Surrogate-model predictions

Formula & Space group & Case & Method & Remark & Result \\
\hline
theta-alumina & - & complex formed by a Ba atom occupying an Al lattice site and a K interstitial defect & surrogate DFT-HSE06 & - & binding energy (positive if they attract) (Ba_Al(+1) + K_i(+1) → Ba_Al–K_i(+2)) 0.08 eV \\
A-type lanthanum oxide & - & complex formed by a Fe atom occupying a La lattice site and a Na atom occupying a La lattice site & ML-estimated DFT-HSE06 & - & binding energy (positive if they attract) (Fe_La(-1) + Na_La(-2) → Fe_La–Na_La(-3)) -0.06 eV \\
α-quartz silica & - & complex formed by a C atom occupying an O lattice site and a Li interstitial defect & ML-predicted DFT-HSE06 & - & binding energy (positive if they attract) (between neutral defects) 4.11 eV \\
rhombohedral LaAlO3 & R-3c & Mg on Al's site next to Zr on La's site & ML-DFT-HSE06 & - & binding energy (positive if they attract) (Mg_Al(+1) + Zr_La(+1) → Mg_Al–Zr_La(+2)) 0.33 eV \\
4H-SiC & P63mc & vanadium (V, which isn't a vacancy) on Si's site next to interstitial Fe & ML-DFT-HSE06 & - & binding energy (positive if they attract) (vanadium_Si(0) + Fe_i(+1) → vanadium_Si–Fe_i(+1)) 0.96 eV \\
zinc-blende GaAs & F-43m & F on As's site next to Se on As's site & surrogate DFT-HSE06 & - & binding energy (positive if they attract) (F_As(0) + Se_As(+1) → F_As–Se_As(+1)) 0.48 eV \\
aluminum nitride & - & P_i migration, q=+5 & surrogate DFT-r2SCAN & - & migration barrier 3.11 eV \\
beryllium oxide & P63mc & P_i migration, wurtzite, q=-1 & ML-DFT-r2SCAN & - & migration barrier 1.59 eV \\
aluminum arsenide & - & complex formed by a Ge atom occupying an Al lattice site and an I atom occupying an As lattice site & surrogate DFT-HSE06 & - & binding energy (positive if they attract) (between neutral defects) 0.52 eV \\
InP & F-43m & Pt migration by the interstitial mechanism, zinc-blende, charge 0 & surrogate DFT-HSE06 & - & migration barrier 0.73 eV \\
Y2O3 & Ia-3 & N migration by the interstitial mechanism, bixbyite, charge +3 & estimated DFT-HSE06 & - & migration barrier 1.06 eV \\
rutile titanium dioxide & - & complex formed by a Nb atom occupying a Ti lattice site and a Se atom occupying an O lattice site & ML-DFT-HSE06 & shallow levels aren't counted & transition level above valence band (+5/+3) 0.78 eV \\
HfSiO4 & I41/amd & La on Si's site next to Zn on Hf's site & ML-predicted DFT-HSE06 & shallow levels aren't counted & transition level above valence band (+1/0) 0.89 eV \\
alpha-quartz germanium dioxide & P3121 & complex formed by a S atom occupying an O lattice site and a Sn atom occupying a Ge lattice site & estimated DFT-HSE06 & - & binding energy (positive if they attract) (S_O(0) + Sn_Ge(0) → S_O–Sn_Ge(0)) 0.22 eV \\
IGZO & P2/m & complex formed by a Fe atom occupying a Ga lattice site and a Zn-on-Ga antisite defect, ordered mixed crystal & surrogate DFT-HSE06 & - & binding energy (positive if they attract) (Fe_Ga(0) + Zn_Ga(0) → Fe_Ga–Zn_Ga(0)) 0.37 eV \\
diamond cubic Si & Fd-3m & vanadium (V, which isn't a vacancy) on Si's site next to interstitial Co & surrogate DFT-HSE06 & shallow levels aren't counted & transition level above valence band (+2/+1) 0.07 eV \\
gallium nitride & - & N-vacancy-assisted migration of N-site Se, q=+2 & estimated DFT-r2SCAN & - & migration barrier 4.26 eV \\
cassiterite (tin dioxide) & - & complex formed by a Cr interstitial defect and a Fe interstitial defect & ML-estimated DFT-HSE06 & shallow levels aren't counted & transition level above valence band (+2/+1) 2.31 eV \\
2H-molybdenum disulfide & - & complex formed by a Sn atom occupying a Mo lattice site and a Ti atom occupying a Mo lattice site & ML-estimated DFT-HSE06 & shallow levels aren't counted & transition level above valence band (-2/-3) 1.25 eV \\
β-Ga2O3 & C2/m & Y on Ga's site next to Y on Ga's site & ML-estimated DFT-HSE06 & - & binding energy (positive if they attract) (Y_Ga(0) + Y_Ga(0) → Y_Ga–Y_Ga(0)) -0.02 eV \\
monoclinic HfO2 & P21/c & K on Hf's site next to Ta on Hf's site & estimated DFT-HSE06 & shallow levels aren't counted & transition level below conduction band (-2/-3) 0.45 eV \\
HZO & Pc & complex formed by an Al atom occupying a Hf lattice site and a Cu interstitial defect, ordered mixed crystal & ML-predicted DFT-HSE06 & shallow levels aren't counted & transition level above valence band (+2/+1) 0.82 eV \\
scandium oxide & Ia-3 & interstitial vanadium diffusion, bixbyite, q=+1 & ML-estimated DFT-r2SCAN & - & migration barrier 1.89 eV \\
magnesium oxide & - & complex formed by a Be atom occupying a Mg lattice site and a Ni interstitial defect & ML-estimated DFT-HSE06 & shallow levels aren't counted & transition level above valence band (+3/+2) 0.59 eV \\
monoclinic zirconia & - & complex formed by a Sn atom occupying a Zr lattice site and a Cr interstitial defect & estimated DFT-HSE06 & - & binding energy (positive if they attract) (Sn_Zr(-2) + Cr_i(0) → Sn_Zr–Cr_i(-2)) 0.47 eV \\
zinc oxide & - & complex formed by a Ge atom occupying a Zn lattice site and a Ni interstitial defect & estimated DFT-HSE06 & - & binding energy (positive if they attract) (Ge_Zn(+1) + Ni_i(0) → Ge_Zn–Ni_i(+1)) 0.27 eV \\
tungsten disulfide & P63/mmc & Si_i migration, bulk 2H, q=+2 & ML-predicted DFT-HSE06 & - & migration barrier 1.27 eV \\
yttrium fluoride & Pnma & As_i migration, orthorhombic, q=-1 & ML-estimated DFT-HSE06 & - & migration barrier 0.66 eV \\
CuAu-type GaInAs2 & - & complex formed by a La atom occupying a Ga lattice site and a Nb atom occupying a Ga lattice site, ordered mixed crystal & surrogate DFT-HSE06 & - & binding energy (positive if they attract) (La_Ga(0) + Nb_Ga(0) → La_Ga–Nb_Ga(0)) 0.09 eV \\
zirconium nitride & Fm-3m & N-vacancy-assisted migration of N-site Sn, rock-salt & surrogate DFT-r2SCAN & - & migration barrier 4.17 eV \\
beta-silicon nitride & P63/m & complex formed by an As atom occupying a N lattice site and a C interstitial defect & ML-DFT-HSE06 & shallow levels aren't counted & transition level above valence band (+2/+1) 1.54 eV \\
tetragonal SrTiO3 & I4/mcm & C on O's site next to K on Sr's site & ML-DFT-HSE06 & shallow levels aren't counted & transition level above valence band (-1/-2) 2.8 eV \\